ML-estimated highest phonon frequency (Ca2ZnWO6): 103 meV

ML-estimated forbidden gap (TiCoS3): 0.18 eV

ML-estimated Debye characteristic temperature (Lu5P2S12): 283 kelvins

ML-estimated mean atomic volume (Co0.42Ni0.58GeO3): 11.05 Å³/atom

ML-estimated forbidden gap (Nd4InSbS8.73Se0.27): 2.09 eV

ML-estimated bulk modulus (Ta2Te): 67 gigapascals

ML-estimated thermal conductivity k (Ca9Au2O12): 2.00 W/(m K)

ML-estimated forbidden gap (Zn5Ti2Co2Se7S4): 1.80 eV

ML-estimated out-of-plane lattice constant (Be3.8Nb0.2B (P4/nmm)): 6.71 Å

ML-estimated linear expansion coefficient (lithium tetrafluoronickelate(II) (Li2NiF4)): 19 ppm/°C

ML-estimated bulk modulus (Ca0.98Fe0.02O): 116 gigapascals

ML-estimated forbidden gap (K2Sn2Cd3S8): 3.25 eV

ML-estimated highest phonon frequency (titanium(IV) nitride (Ti3N4)): 91.4 meV

ML-estimated forbidden gap (Sn0.94B0.06O2): 4.12 eV

ML-estimated thermal conductivity k (AlNiAgSe3): 0.417 W/(m K)

ML-estimated forbidden gap (Tb4InCrS9): 1.05 eV